A fitted model's guesses (not calculations)

According to ML-r2SCAN meta-GGA, the (01$\bar{1}$1) facet of trigonal V$_{2}$PtS$_{6}$ in P$\bar{3}$m1, No. 164 has an E$_{ads}$ of OH (r2SCAN) of 0.32 eV.
At the ML model of the study of adsorption in HSE06+D4 (starting from r²SCAN's structures) level, the (100) surface of La5AsTe5 in C2/m shows an O adsorption energy (HSE06+D4) of -1.04 eV.
At the ML-RPBE level, the (0 0 1) facet of tetragonal WPt$_{12}$Al$_{3}$ in P4/mmm, No. 123 shows a RPBE-calculated hydrogen adsorption energy ΔE_H* of -0.37 eV.
At the ML-r2SCAN meta-GGA level, the (10$\bar{1}$2) facet of hexagonal BaSn(BO$_{3}$)$_{2}$ in P$\bar{6}$2c, No. 190 shows an E$_{ads}$ of OOH (r2SCAN) of 3.66 eV.
At the ML model of the study of adsorption in HSE06+D4 (starting from r²SCAN's structures) level, the (1 1 $\bar{2}$) facet of triclinic Ge$_{3}$SiO$_{8}$ in P$\bar{1}$, No. 2 shows a F adsorption energy (HSE06+D4) of 1.16 eV.
According to an ML model of the study of adsorption in HSE06 (starting from r²SCAN's structures), the (110) surface of LiMgN in F-43m has a CO adsorption energy (HSE06) of -1.59 eV.
At the ML model of the study of adsorption in HSE06 (starting from r²SCAN's structures) level, the (1 3 0) facet of orthorhombic lithium orthozirconate in Cmcm, No. 63 shows a HSE06 adsorption energy of S of 0.41 eV.
At the ML-RPBE level, the (0 1 0) facet of monoclinic Sc$_{8}$Ga$_{2}$Ge in C2/m, No. 12 shows a RPBE-calculated chlorine adsorption energy ΔE_Cl* of -2.97 eV.
According to an ML model of the study of adsorption in HSE06+D4 (starting from r²SCAN's structures), the (20$\bar{2}$5) facet of rhombohedral SrMn(SeO$_{4}$)$_{2}$ in R$\bar{3}$, No. 148 has a S adsorption energy (HSE06+D4) of 0.80 eV.
According to an ML model of the study of adsorption in HSE06 (starting from r²SCAN's structures), the (11$\bar{2}$1) facet of hexagonal Y$_{3}$IrPd$_{2}$Al$_{3}$ in P$\bar{6}$2m, No. 189 has a HSE06 adsorption energy of O of -2.45 eV.
According to ML-BEEF-vdW, on RPBE's structures, the (001) surface of Mg12Ge3Sb in Pmmm has an adsorption energy ΔE_Cl calculated with the BEEF-vdW functional of -2.06 eV.
At the ML model of the study of adsorption in HSE06 (starting from r²SCAN's structures) level, the (1 0 0) facet of triclinic Mg$_{2}$CdP$_{2}$O$_{6}$ in P$\bar{1}$, No. 2 shows a HSE06 adsorption energy of H of 0.95 eV.